Estimated by a model fitted to DFT

Compound & Symmetry & System & Theory & Remark & Result \\
\hline
zinc-blende GaAs & F-43m & Mn on Ga's site next to Na on Ga's site & estimated HSE06 & - & binding energy (positive if they attract) (Mn_Ga(+1) + Na_Ga(0) → Mn_Ga–Na_Ga(+1)) 0.46 eV \\
zincblende ZnSe & F-43m & gold interstitial migration, +1 charge state & ML-estimated HSE06 & - & migration barrier 0.46 eV \\
wurtzite GaN & - & P$_{N}$-C$_{i}$ complex & ML-predicted HSE06 & shallow levels aren't counted & transition level above valence band (+2/+1) 1.61 eV \\
monoclinic HfO2 & P21/c & interstitial F next to interstitial Na & estimated HSE06 & shallow levels aren't counted & transition level above valence band (+1/0) 1.06 eV \\
tetragonal SnO & P4/nmm & germanium interstitial migration, +2 charge state & ML-predicted r²SCAN & - & migration barrier 0.88 eV \\
ordered Hf$_{0.5}$Zr$_{0.5}$O$_2$ & Pc & In$_{Hf}$-H$_{i}$ complex, ordered alloy phase & ML-HSE06 & - & binding energy (positive if they attract) (between neutral defects) 4.98 eV \\
β-Si$_3$N$_4$ & - & Fe$_{Si}$-Cr$_{i}$ complex & estimated HSE06 & shallow levels aren't counted & transition level above valence band (+1/0) 1.84 eV \\
alpha-Al$_2$O$_3$ & R-3c & Ge$_{Al}$-Sn$_{Al}$ complex & estimated HSE06 & - & binding energy (positive if they attract) (between neutral defects) 1.45 eV \\
monoclinic Ga$_2$O$_3$ & - & C$_{O}$-Ta$_{Ga}$ complex & ML-HSE06 & shallow levels aren't counted & transition level below conduction band (+6/+2) 2.51 eV \\
rhombohedral AlLaO$_3$ & R-3c & Hf$_{Al}$-Mn$_{Al}$ complex & ML-HSE06 & - & binding energy (positive if they attract) (between neutral defects) 2.98 eV \\
hexagonal La$_2$O$_3$ & P-3m1 & Sr$_{La}$-C$_{i}$ complex & ML-predicted HSE06 & - & binding energy (positive if they attract) (Fermi level at the conduction band's bottom) -0.11 eV \\
wurtzite AlN & P6$_3$mc & Y$_{Al}$-O$_{i}$ complex & ML-predicted HSE06 & shallow levels aren't counted & transition level below conduction band (+1/0) 5.13 eV \\
anatase (TiO$_2$) & - & Be$_{Ti}$-V$_{O}$ complex & ML-predicted HSE06 & shallow levels aren't counted & transition level below conduction band (+2/0) 2.53 eV \\
monoclinic ZrO2 & P21/c & Sr on Zr's site next to interstitial Zr & ML-estimated HSE06 & shallow levels aren't counted & transition level above valence band (0/-1) 4.61 eV \\
CuAu-type In$_{0.5}$Ga$_{0.5}$As & - & Ba$_{In}$-Ba$_{In}$ complex, ordered alloy phase & ML-predicted HSE06 & - & binding energy (positive if they attract) (Ba_In(-1) + Ba_In(-1) → Ba_In–Ba_In(-2)) -0.22 eV \\
diamond-cubic Si & Fd-3m & vacancy-mediated lanthanum diffusion on the silicon sublattice, +3 charge state & ML-estimated HSE06 & - & migration barrier 2.52 eV \\